Values estimated by a neural network (not first-principles results)

When Al9Ge12Sm4Zr2 (space group P6mm) is calculated with ML-r²SCAN, the vibrational Helmholtz free energy at 200 K is 13.2 meV per atom.
We ran ML-r²SCAN on SbSc2Se (space group Pnma) and found that its vibrational Helmholtz free energy at 200 K is 6.4 meV per atom.
When C4Mg3O12Ra (space group R32) is calculated with ML-r²SCAN, the vibrational Helmholtz free energy at 200 K is 96.2 meV per atom.
When BiFeMg2O6 (space group R-3m) is calculated with ML-r²SCAN, the vibrational Helmholtz free energy at 200 K is 58.0 meV per atom.
We ran ML-r2SCAN+rVV10 on Ag2CdS2Se2Sn (space group C2) and found that its vibrational Helmholtz free energy at 200 K is -11.0 meV per atom.
When AsPdS (space group Pmn21) is calculated with ML-r²SCAN, the vibrational Helmholtz free energy at 200 K is 14.2 meV per atom.
We ran ML-r2SCAN+rVV10 on AlCuS6Sb2 (space group P1) and found that its vibrational Helmholtz free energy at 200 K is 16.0 meV per atom.
When CrN3Y (space group R3c) is calculated with ML-r²SCAN, the vibrational Helmholtz free energy at 200 K is 64.9 meV per atom.
When BrO2PbSb (space group Cmcm) is calculated with ML-r²SCAN, the vibrational Helmholtz free energy at 200 K is 12.3 meV per atom.
We ran ML-r²SCAN on In2Se5Ta6Tl2 (space group P4/mmm) and found that its vibrational Helmholtz free energy at 200 K is -11.1 meV per atom.
We ran ML-r2SCAN+rVV10 on CdAl4Sb4Se (space group R3m) and found that its vibrational Helmholtz free energy at 200 K is 7.4 meV per atom.
We ran ML-r²SCAN on InN3W (space group Pm) and found that its vibrational Helmholtz free energy at 200 K is 61.8 meV per atom.
We ran ML-r2SCAN+U+rVV10 on AgCl6MnY (space group P-31c) and found that its vibrational Helmholtz free energy at 200 K is -2.5 meV per atom.
We ran ML-r²SCAN on ScMnSi (space group Pnma) and found that its vibrational Helmholtz free energy at 200 K is 28.1 meV per atom.
When Ba4O10Pu3 (space group C2/m) is calculated with ML-r2SCAN+U, the vibrational Helmholtz free energy at 200 K is 22.6 meV per atom.
When BiMnS4 (space group C2/m) is calculated with ML-r2SCAN+rVV10, the vibrational Helmholtz free energy at 200 K is 16.3 meV per atom.